{"formula": "Mg8SiZn2", "sg": "P4/mmm", "xc": "ML-r²SCAN", "bulk over shear modulus": 1.83}